Rough figures, taken from calculations and perturbed at random.

Here the hole barrier for Cd3Pd on amorphous ZrO2 (remark: a learned potential made the glass; doubtful) is given by approximate r2SCAN with HSE06 band edges as 4.4 eV.
Applied to WRh3 on GaN(10-10) (remark: this method failed its lab check), approximate r2SCAN with HSE06 band edges gives the hole barrier as about 1.80 eV.
Note on a film of Si0.9Y0.1O1.67N0.19 on GaN (remark: a learned potential made the glass): hole barrier with approximate r2SCAN with hybrid band edges is about 1.12 eV.
Entry for a film of Sr0.8Nb0.2O1.3 on 4H-SiC (remark: a learned potential made the glass): approximate r2SCAN with hybrid band edges hole barrier = about 1.65 eV.
In the case of the Mg2Y/AlN(0001) contact (remark: this method failed its lab check), the hole barrier from approximate r2SCAN with HSE06 band edges is about 2.85 eV.
